Machine-learning estimates for real and hypothetical materials (not first-principles results)

With ML-r2SCAN+rVV10, we obtain for the Pd₁₅Ge₂ (21-31) surface (R-3) an E_vac − E_F of 5.08 eV.
Calculations on β-Al0.75In0.5Ga0.75O3/β-Al0.75Ga1.25O3 on β-In0.25Ga1.75O3(010) with an ML model of a dielectric-dependent hybrid with spin–orbit coupling (remark: this method failed a lab check) yield a conduction-band edge of β-Al₀.₇₅Ga₁.₂₅O₃ above that of β-Al₀.₇₅In₀.₅Ga₀.₇₅O₃ of 0.69 eV.
Calculations on the (111) surface of MgNi3 (Pm-3m) with ML-r2SCAN yield a N adsorption energy (r2SCAN) of -0.93 eV.
With ML-r2SCAN with HSE06 band edges, we obtain for Zr₂Rh deposited on AlN(10-10) (remark: this method failed a lab check) an E_c − E_F at the interface of 2.62 eV.
With ML-r2SCAN+rVV10, we obtain for Au(001) on CaF2(111) (fluorite structure) (remark: this method failed a lab check) an ideal work of separation of 0.42 J m⁻².
Calculations on Mg(0001) on a CaS(100) substrate, fit 2 with ML-r2SCAN+rVV10 (remark: this method failed a lab check) yield an ideal work of separation of 0.43 J m⁻².
Calculations on the Ga₂AlSb₃ (100) surface (I-4m2) (from the bulk band edges) with ML-HSE06 yield an IP of 4.91 eV.
Calculations on YNiRhB₂C (I-4m2) with ML-PBEsol yield a ρ(300 K) of 17.3 micro-ohm cm.
Calculations on Ag5O2(PO4)2 (P-1) with ML-r2SCAN yield a bulk elastic modulus of 63 GPa.
With ML-r2SCAN, we obtain for a neutral calcium monovacancy in CaMgTiO₄ (Pnma) (Ca-rich limit) an E_f of 10.71 eV.
With ML-r2SCAN, we obtain for N₃OsAl₂C₂ (P3m1) a shear modulus μ of 103 GPa.
With ML-r2SCAN+rVV10, we obtain for amorphous Se26Ga24Te50 (remark: a learned potential made the glass) a formation energy E_f of -0.23 eV atom⁻¹.
With ML-r2SCAN+rVV10 with HSE06 band edges, we obtain for a nitrogen-on-bismuth substitution in vacancy-ordered layered perovskite cesium bismuth bromide (remark: further charges may be stable) a (0/-1) defect level above the top of the valence band of 1.78 eV.
With ML-r2SCAN, we obtain for a neutral zinc monovacancy in ordered Mg₀.₂₅Zn₀.₇₅ (Pm-3m) (Zn-rich limit) an E_f of 0.14 eV.
Calculations on ordered Sc₀.₅Ga₀.₅N (R-3m) with ML-r2SCAN+rVV10 yield a shear modulus μ of 130 GPa.
With ML-PBEsol, we obtain for Ni₄GeB (C2/c) a ρ(300 K) of 18.2 micro-ohm cm.
Calculations on the GaAsP (75% P)/AlGaP (25% Al) heterojunction, pseudomorphic on GaP(001) with ML-HSE06 with spin–orbit coupling (remark: this method failed a lab check) yield a valence-band edge of GaAs₀.₂₅P₀.₇₅ above that of Al₀.₂₅Ga₀.₇₅P of 0.37 eV.
Calculations on Ho deposited on GaP(100) with ML-r2SCAN yield an interfacial energy σ of -3.30 J m⁻².
Calculations on Ba3O2S (P-3m1) with ML-PBE0 (remark: without LO-TO splitting) yield a highest-frequency Γ mode without LO–TO splitting of 344 cm-1.
Calculations on MgSnP₂S₈ (P-3) with ML-r2SCAN yield a shear modulus μ of 18.0 GPa.
With ML-r2SCAN, we obtain for LaZn on N-terminated diamond(001) an interfacial energy σ of 1.17 J m⁻².
With ML-r2SCAN, we obtain for VRh deposited on Cd₂SeTe(001) an interfacial energy σ of 0.70 J m⁻².
Calculations on Pt4CuZn3 (I4/mmm) with ML-r2SCAN yield a plasma frequency of 6.57 eV.
With an ML model of the study of a defect (r2SCAN+rVV10, against HSE06's band edges), we obtain for a native tellurium interstitial in Cd₁₄SiTe₁₆ (I-42m) (remark: further charges may be stable) a defect formation energy (DFE) with E_F at the center of the band gap, under defect-favoring growth conditions of 1.49 eV.